These calculated values have been blurred a little, so none is exact

approximate HSE06 predicts that the nearest-neighbour configuration of a single O vacancy and N substituting for O in cuprite Cu2O has a binding energy of the neutral pair of 0.24 eV.
approximate HSE06 predicts that a complex of C substituting for O and Mg on the Hf sublattice at nearest-neighbour separation in baddeleyite-type HfO2 (remark: the host may rearrange around C_O–Mg_Hf(+4); C_O–Mg_Hf(+4) may not be converged; the host may rearrange around C_O(+6); C_O(+6) may not be converged; the host may rearrange around Mg_Hf(+2)) has a complex binding energy with E_F at the host's own trapped hole's level of 1.02 eV.
approximate HSE06 gives the P_In-Zn_In complex in zinc-blende InP a complex binding energy with E_F at the conduction band's bottom of 0.18 eV.
approximate HSE06 predicts that B on C's site next to B on Si's site in 3C-SiC (space group F-43m) has a binding energy of the -2 complex of -0.46 eV.
approximate HSE06 gives a nearest-neighbor pair of a H atom at an interstitial site and O at a P site in cubic GaP a binding energy for all-neutral constituents of 2.19 eV.
approximate HSE06 gives the C_S-Nb_W pair in 2H-WS2 (space group P63/mmc) a pair binding energy at total charge -1 of -0.18 eV.
approximate HSE06 predicts that Al substituting for Si immediately neighbouring the Mg-on-Si substitution in alpha-quartz SiO2 (space group P3221) has an energy gain upon Al_Si(-1) + Mg_Si(-1) → Al_Si–Mg_Si(-2) of -0.27 eV.
approximate HSE06 gives substitutional Ta on the W site adjacent to substitutional P on the Se site in 2H-WSe2 a binding energy (positive if they attract) (P_Se(-1) + Ta_W(-1) → P_Se–Ta_W(-2)) of -0.75 eV.